{"formula": "β-Al₀.₇₅In₀.₅Ga₀.₇₅O₃/β-Ga₀.₇₅Al₁.₂₅O₃ interface on β-Al₀.₅Ga₁.₅O₃(2̄01)", "xc": "an ML model of a dielectric-dependent hybrid with spin–orbit coupling", "remark": "this method failed a lab check", "hole barrier from the first layer into the second [eV]": 0.65}
{"formula": "O₈Zn₂Zr₃", "sg": "C2/m, No. 12", "xc": "ML-DFT-r2SCAN", "remark": "without LO-TO splitting", "top optical phonon [cm-1]": 678}